crystal & space group & system & method & remark & result \\
\hline
Ca3In3BN3 & #71 & - & ML-r²SCAN & - & shear modulus 32.9 GPa \\
Y2Te2O5 & C2/c & - & ML-r²SCAN & - & hole mass 0.85 m_e \\
LiEu2Al & #123 & (1 0 3) face & ML-RPBE & - & adsorption energy of H by RPBE -0.57 eV \\
amorphous lithium silicon phosphorus oxide (Si/(Li+Si+P) = 0.35, P/(Li+Si+P) = 0.06) & - & - & ML-r²SCAN+rVV10 & a learned potential made the glass & density 2.43 g/cm³ \\
Sr (111) in contact with Ga2O3 (11−20) (corundum type) & - & - & ML-r²SCAN+rVV10 & this method failed a lab check & work of separation 2.17 J/m² \\
a-SiC7.333 (3.203 g/cc) & - & - & ML-r²SCAN+rVV10 & a learned potential made the glass & formation energy 0.57 eV/atom \\
NaAc2TaO6 & #14 & - & ML-HSE06 & - & estimated band gap 5.80 eV \\
CaN2O2F4 & #14 & - & ML-r²SCAN+rVV10 & - & bulk modulus 32.2 GPa \\
Y2AuGa & #38 & - & ML-r²SCAN & - & plasma frequency 3.31 eV \\
TiPdGe/Ge (001) Schottky junction & - & - & ML-r²SCAN with HSE06 band edges & this method failed a lab check & electron barrier 0.56 eV \\
junction between InP and AlAsSb (43.75% Sb) (substrate: InP(001)) & - & - & ML-HSE06 + spin-orbit coupling & this method failed a lab check & hole barrier from the first layer into the second -0.40 eV \\
CsBr & Cmcm & (010) surface & ML-r²SCAN & - & ionization potential 5.67 eV \\
CsHg6Te2I9 & #12 & - & ML-r²SCAN+rVV10 & - & static dielectric constant 14.6 \\
amorphous Ti59W35Hf6 oxide & - & - & ML-r²SCAN & a learned potential made the glass & static dielectric constant 19.4 \\
CdBr2Cl3 & #1 & - & ML-r²SCAN & - & electronic permittivity by r2SCAN 3.80 \\
largely disordered AuTl on a-HfO2, with 4.5 interfacial O atoms per nm² & - & - & ML-r²SCAN & a learned potential made the glass; this method failed a lab check & effective work function 5.53 eV \\